InP3/ZnSe(001) Schottky junction | ML-r²SCAN | interfacial energy γ 0.75 J/m2
NiAl(110)/BeO(10−10) stack | ML-r2SCAN+rVV10 (remark: this method failed a lab check) | work of separation (WoS) 0.61 J/m2
Sn3SSe2 (#71) | ML-HSE06 | estimated energy gap 0.00 eV
orthorhombic AlInN2(100) [wurtzite (11-20)]/cubic GaSb(110) heterointerface | ML-r2SCAN+rVV10 with HSE06 band edges | valence band lineup (AlInN2 measured from GaSb) -1.74 eV
Na3BO3 (#96), sodium vacancy (VNa), in the growth that favours it most | ML-r2SCAN with HSE06 band edges (remark: further charges may be stable) | defect formation energy at mid-gap 0.14 eV
Tl2SrO2 (R-3m) | ML-r2SCAN+U+rVV10 | estimated energy gap 2.04 eV
PuMgAl2TlTe2S4 (#166) | ML-r2SCAN+rVV10 | electron effective mass m* 12.0 m_e
Au3Pt on amorphous SiO2 | ML-r²SCAN (remark: a learned potential made the glass) | unrelaxed work of separation 0.11 J/m2
Ni2Al2O7 (C2/m) | ML-r2SCANh | estimated energy gap 2.11 eV
La2CdMoO6 (#148), (10-11) slab, from the bulk band edges | ML-r²SCAN | E_vac − E_VBM 3.41 eV
1L-InSe/ZrSiS interface | ML-r2SCAN+rVV10 with HSE06 band edges (remark: this method failed a lab check) | E_c − E_F at the interface 0.72 eV
non-crystalline Fe54Ti28P18 | ML-r²SCAN (remark: a learned potential made the glass) | mass density 6.20 g/cm3
Mg31RuC48 (#8), (110) slab | ML-r²SCAN | E_vac − E_VBM 3.45 eV
PdSn3/GaAs(001) Schottky junction | ML-r²SCAN | interfacial energy γ 0.66 J/m2
Bi24PtSc7S48 (#1) | ML-HSE06 | estimated energy gap 1.03 eV
SnS3 homobilayer | ML-r2SCAN+rVV10 (remark: this method failed a lab check) | interlayer separation energy 0.267 J/m2